ScTa<sub>2</sub>As<sub>3</sub>S<sub>3</sub> (Pnn2) / ML-r²SCAN+rVV10 / estimated band gap: 0.00 eV
amorphous Sb18Si19Te47Se16 / ML-r²SCAN+D3 (remark: a learned potential made the glass) / energy of formation per atom: -0.07 eV per atom
body-centered cubic W (110) on top of HgCdTe<sub>2</sub> (001) [zincblende (100)] / ML-r²SCAN+rVV10 (remark: this method failed a lab check) / ideal work of separation: 1.97 J/m^2
Mn3Be2CoGe3 (R-3m) / ML-r2SCAN (remark: without LO-TO splitting) / top zone-centre optical mode: 488 1/cm
Ca7CuSi3Ag (P-42m) / ML-r2SCAN / Drude plasma frequency: 1.83 eV
Sr<sub>6</sub>Ge<sub>5</sub>C (R-3c), Sr_Ge + Ge_Sr antisite pair, charge: 0 / ML-r2SCAN / energy required to interchange two atoms on nearby lattice sites: 3.41 eV
La<sub>5</sub>Al<sub>9</sub>Sn<sub>6</sub>Pd<sub>2</sub>Se<sub>3</sub> (I4mm) / ML-PBEsol with spin–orbit coupling / ρ(300 K): 47 μΩ-cm
CdF<sub>2</sub> (110) contacted by W<sub>2</sub>C (101), lattice match 2 / ML-r²SCAN+rVV10 with HSE06 band edges (remark: this method failed a lab check) / electron injection barrier: 0.17 eV
monolayer ZrSe2 on MoSi2(110) / ML-r²SCAN+rVV10 / ideal work of separation (unrelaxed): 0.90 J/m^2
amorphous Si38Ge4Te50S8 / an ML model of a learned potential / mass density ρ<sub>m</sub>: 3.91 g/cm3
1L GeSe on a NiAl (110) electrode / ML-r²SCAN+rVV10 / ideal work of separation (unrelaxed): 1.50 J/m^2
Cu<sub>2</sub>CdSnS<sub>4</sub> (copper cadmium tin sulfide) (I-42m) / ML-r2SCAN / electron band mass: 0.103 mₑ
Mg<sub>3</sub>Te<sub>2</sub>Se (0001) (R-3m) / an ML model of the study of adsorption in HSE06+D4 (starting from r²SCAN's structures) / ΔE<sub>ads</sub>(OH) at the HSE06-D4 level: 0.49 eV
trigonal boria-structured B<sub>2</sub>O<sub>3</sub> (01−11) covered by Ir (001) / ML-r²SCAN+rVV10 with HSE06 band edges / electron injection barrier: 4.08 eV
Pt3Sb on amorphous Al2O3 / ML-r2SCAN (remark: a learned potential made the glass; this method failed a lab check) / metal gate effective work function: 4.98 eV
interface of In<sub>0.375</sub>Al<sub>0.5625</sub>Ga<sub>0.0625</sub>As with AlSb<sub>0.4375</sub>P<sub>0.5625</sub>, (110) orientation, at the in-plane lattice constant of Al<sub>0.9375</sub>Ga<sub>0.0625</sub>As / ML-HSE06 with spin–orbit coupling (remark: this method failed a lab check) / VBO (In<sub>0.375</sub>Al<sub>0.5625</sub>Ga<sub>0.0625</sub>As − AlSb<sub>0.4375</sub>P<sub>0.5625</sub>): 0.01 eV
intermetallic Y<sub>3</sub>Ni<sub>2</sub>IrAl<sub>3</sub> (21-30) (P-62m) / ML-LDA / E<sub>surf</sub>: 1.64 J/m^2
Cu3Zn2O5 (P42/mmc) / ML-r2SCAN / static relative permittivity: 10.1
Hf<sub>2</sub>Ga/AlN (0001) Schottky contact / ML-r²SCAN with HSE06 band edges (remark: this method failed a lab check) / electron injection barrier: 2.50 eV
intermetallic ZrGa<sub>5</sub> (C2/m) / ML-r2SCAN / Drude plasma frequency: 5.38 eV
monoclinic AgSnO(AsO4) (C2/c), Zn_Sn center / ML-r²SCAN with HSE06 band edges (remark: further charges may be stable) / E(0/-1) - E<sub>VBM</sub>: 0.91 eV
largely disordered Ba3Cu on amorphous HfSiO4 with 4.5 O/nm² between them / ML-r2SCAN (remark: a learned potential made the glass) / work of separation W<sub>sep</sub> without relaxation: 2.48 J/m^2
interface of In<sub>0.25</sub>Ga<sub>0.75</sub>As with AlSb, (001) orientation, at the in-plane lattice constant of Si / ML-HSE06 with spin–orbit coupling (remark: this method failed a lab check) / VBO (In<sub>0.25</sub>Ga<sub>0.75</sub>As − AlSb): -0.59 eV
interface of AgNbO<sub>3</sub> with K<sub>0.5</sub>Ag<sub>0.5</sub>Nb<sub>0.75</sub>Sb<sub>0.25</sub>O<sub>3</sub>, (001) orientation, at the in-plane lattice constant of CaZrO<sub>3</sub> / an ML model of a dielectric-dependent hybrid with spin–orbit coupling (remark: this method failed a lab check) / VBO (AgNbO<sub>3</sub> − K<sub>0.5</sub>Ag<sub>0.5</sub>Nb<sub>0.75</sub>Sb<sub>0.25</sub>O<sub>3</sub>): 0.64 eV
ZnSe<sub>2</sub>O<sub>5</sub> (zinc diselenite) (I4/m) / ML-r²SCAN+U / electron band mass: 1.48 mₑ
Gd(TeO<sub>3</sub>)F (P2<sub>1</sub>/m) / ML-r2SCAN (remark: without LO-TO splitting) / top zone-centre optical mode: 812 1/cm
Y<sub>2</sub>GaSbO<sub>7</sub> (Imma) / ML-r2SCAN / ε<sub>inf</sub>: 3.99
orthorhombic PaTaO4F2 (Pnma) / ML-r2SCAN / ε<sub>inf</sub>: 3.57
TaB2 on AlN(0001) / ML-r²SCAN with HSE06 band edges (remark: this method failed a lab check) / electron injection barrier: 2.74 eV
amorphous Al97B3 oxide / ML-r2SCAN (remark: a learned potential made the glass) / ε<sub>s</sub>: 8.4
K<sub>2</sub>Na<sub>5</sub>CuSeF<sub>2</sub> (Pbam), at 300 K / ML-r2SCAN / k<sub>L</sub> (no isotope scattering): 0.89 W m-1 K-1
NbPd3 on InP(110) / ML-r2SCAN / specific interfacial energy: 0.36 J/m^2